# Predictions of a model fitted to DFT for real and hypothetical materials (not simulated directly)

With ML-DFT (LDA), we obtain for V5Ga2C3 in R-3m a predicted band gap of 0.00 eV.